Values estimated by a neural network for possibly hypothetical materials (not first-principles results).

BaS(100) on polar orthorhombic ZrO2(100) was studied in ML-r2SCAN+rVV10 with HSE06 band edges, where its valence offset (film less substrate) equals 2.0 eV.
Within ML-r2SCAN+rVV10 with HSE06 band edges, CdTe(100) on Cu3TaSe4(110) is found to have a valence offset (film less substrate) of 0.3 eV.
Within ML-r2SCAN+rVV10 with HSE06 band edges, CaWO4(001) on AlN(11-20) is found to have a valence offset (film less substrate) of -1.6 eV.
Within ML-r2SCAN+rVV10 with HSE06 band edges, CdBr2(0001) [4H polytype] on monoclinic BiVO4(010) is found to have a valence offset (film less substrate) of -0.1 eV.
P42/nmc HfO2(100) on P-3m1 BaMg2As2(0001) was studied in ML-r2SCAN+rVV10 with HSE06 band edges, where its valence offset (film less substrate) equals -3.5 eV.
Within ML-r2SCAN+rVV10 with HSE06 band edges, ZrS2(0001) on KTaO3(100), lattice match 2 is found to have a valence offset (film less substrate) of -0.5 eV.
Cu3NbS4(110) on CuInSe2(110), lattice match 2 was studied in ML-r2SCAN+rVV10 with HSE06 band edges, where its valence offset (film less substrate) equals -0.4 eV.
Gd3BiO3(100) on CaI2(0001) was studied in ML-r2SCAN+rVV10 with HSE06 band edges (remark: 4f levels left out), where its valence offset (film less substrate) equals 4.4 eV.
Within ML-r2SCAN+rVV10 with HSE06 band edges, BaAgSb(0001) on CaCN2(01-12) is found to have a valence offset (film less substrate) of 4.0 eV.
Within ML-r2SCAN+rVV10 with HSE06 band edges, K3P(0001) on BeO(10-10) is found to have a valence offset (film less substrate) of 5.8 eV.
Within ML-r2SCAN+rVV10 with HSE06 band edges, CuAlS2(101) on Li2Te(111) is found to have a valence offset (film less substrate) of -0.5 eV.
Within ML-r2SCAN+rVV10 with HSE06 band edges, I41/amd In2S3(001) on F-43m InP(100) is found to have a valence offset (film less substrate) of -0.9 eV.
I-42m Cu2CdSiTe4(001) on P63mc ZnO(0001)B, fit 3 was studied in ML-r2SCAN+rVV10 with HSE06 band edges, where its valence offset (film less substrate) equals 1.3 eV.
Within ML-r2SCAN+rVV10 with HSE06 band edges, Fm-3m Cs2TeCl6(111) on Fm-3m NaI(110), fit 3 is found to have a valence offset (film less substrate) of -1.0 eV.
Within ML-r2SCAN+rVV10 with HSE06 band edges, KI(110) on La2Zr2O7(110) is found to have a valence offset (film less substrate) of 0.8 eV.
Within ML-r2SCAN+rVV10 with HSE06 band edges, R-3c PrAlO3(01-12) on Fd-3m Si(110), fit 2 (remark: 4f levels left out) is found to have a valence offset (film less substrate) of -2.9 eV.